LiCa2C6S2 in R3m / ML-r2SCAN / estimated VBM–CBM gap 0.00 eV
Y2Ta3Ge4 in P41212, tetragonal, neutral Y-site vacancy, Y-rich / ML-r2SCAN / defect formation energy 3.65 eV
SrAcAl3O7 in Cmm2, orthorhombic, Sr-on-Al antisite defect, growth conditions giving the lowest defect formation energy / ML-r2SCAN with HSE06 band edges (remark: further charges may be stable) / defect formation energy at mid-gap 2.50 eV
Y2Se2S in Immm, orthorhombic / ML-r2SCAN+rVV10 / estimated VBM–CBM gap 1.58 eV
Fr2BeSe2 in C2/m / ML-r2SCAN / high-frequency dielectric constant ε∞ (r2SCAN) 3.72
AgTe2Br bilayer / ML-r2SCAN+rVV10 (remark: this method failed a lab check) / energy per unit area required to separate the layers 0.343 J m⁻²
interface of Si0.65625Ge0.34375 with Si0.90625Ge0.09375, strained to Si0.75Ge0.25 (001) / ML-HSE06+SOC (remark: this method failed a lab check) / CBO (Si0.90625Ge0.09375 − Si0.65625Ge0.34375) -0.19 eV
In(001) contact to ML ZrS3 / ML-r2SCAN+rVV10 with HSE06 band edges (remark: this method failed a lab check) / n-type SBH 0.07 eV